Compound  Method  Remark  Electron barrier [eV]
interface between Si$_{0.5}$Zn$_{0.5}$O$_{1.09}$N$_{0.27}$ and 4H-SiC  ML-r2SCAN with hybrid band edges  a learned potential made the glass; this method failed a lab check  0.4
interface between La$_{0.8}$Zn$_{0.2}$O$_{1.4}$ and GaN  ML-r2SCAN with hybrid band edges  a learned potential made the glass; this method failed a lab check  1.4
interface between Al$_2$Ba$_2$O$_5$ and monolayer MoS$_2$  ML-r2SCAN with hybrid band edges  a learned potential made the glass; this method failed a lab check  3.4
amorphous Si0.7N0.3O1.85 on 4H-SiC  ML-r2SCAN with hybrid band edges  a learned potential made the glass; this method failed a lab check  2.7
interface between La$_{0.6}$Nb$_{0.4}$O$_{1.9}$ and 4H-SiC  ML-r2SCAN with hybrid band edges  a learned potential made the glass; this method failed a lab check  0.0
interface between Al$_{0.5}$Mg$_{0.5}$O$_{0.91}$N$_{0.23}$ and 4H-SiC  ML-r2SCAN with hybrid band edges  a learned potential made the glass; this method failed a lab check  0.2
interface between Sn$_{0.7}$Sc$_{0.3}$O$_{1.85}$ and GaN  ML-r2SCAN with hybrid band edges  a learned potential made the glass; this method failed a lab check  -0.5
interface between Zr$_{0.7}$Tm$_{0.3}$O$_{1.85}$ and monolayer MoS$_2$  ML-r2SCAN with hybrid band edges  a learned potential made the glass; this method failed a lab check; 4f levels left out  2.4
amorphous Ge0.9Sc0.1O1.95 on GaN  ML-r2SCAN with hybrid band edges  a learned potential made the glass; this method failed a lab check  1.1
amorphous Sr0.6Ti0.4O1.4 on monolayer MoS2  ML-r2SCAN with hybrid band edges  a learned potential made the glass; this method failed a lab check  3.4
interface between CaO and Ge$_7$Sn  ML-r2SCAN with hybrid band edges  a learned potential made the glass; this method failed a lab check  2.4
interface between Ce$_{0.8}$Y$_{0.2}$O$_{1.16}$N$_{0.5}$ and InP  ML-r2SCAN with hybrid band edges  a learned potential made the glass; this method failed a lab check  1.3
interface between Ba$_{0.8}$La$_{0.2}$O$_{1.1}$ and 4H-SiC  ML-r2SCAN with hybrid band edges  a learned potential made the glass; this method failed a lab check  -0.5
interface between B$_{0.9}$Al$_{0.1}$O$_{1.5}$ and monolayer MoS$_2$  ML-r2SCAN with hybrid band edges  a learned potential made the glass; this method failed a lab check  3.6
interface between Ti$_{0.7}$Hf$_{0.3}$O$_2$ and GaAs  ML-r2SCAN with hybrid band edges  a learned potential made the glass; this method failed a lab check  0.8
amorphous Tm0.7Zr0.3O1.65 on monolayer WSe2  ML-r2SCAN with hybrid band edges  a learned potential made the glass; this method failed a lab check; 4f levels left out  2.3